Surrogate-model predictions

## rhombohedral CuAlO2 (01-12) on top of cubic C (100)
estimated r2SCAN+rVV10 results
work of separation: 2.58 J/m²

## cubic ScPt3 (100) on top of tetragonal Ba2ZrO4 (001)
estimated r2SCAN+rVV10 results
remark: this method failed a lab check: work of separation
work of separation: 1.09 J/m²

## pyrochlore Bi2Ir2O7 (100) on top of tetragonal XeIF7 (001)
estimated r2SCAN+rVV10 results
remark: this method failed a lab check: work of separation
work of separation: 0.55 J/m²

## hexagonal Re (0001) on top of rhombohedral Bi2Te3 (0001)
estimated r2SCAN+rVV10 results
remark: this method failed a lab check: work of separation
work of separation: 1.63 J/m²

## Pm-3m BaSnO3(100) on R-3m KDyS2(10-14)
estimated r2SCAN+rVV10 results
work of separation: 1.83 J/m²

## cubic ZrIr3 (110) on top of tetragonal Ti4O5 (101)
estimated r2SCAN+rVV10 results
work of separation: 5.64 J/m²

## rhombohedral Y2C (0001) on top of CsCl-type TiTc (100)
estimated r2SCAN+rVV10 results
work of separation: 3.18 J/m²

## hexagonal Ru (0001) on top of orthorhombic perovskite YScO3 (110)
estimated r2SCAN+rVV10 results
remark: this method failed a lab check: work of separation
work of separation: 1.54 J/m²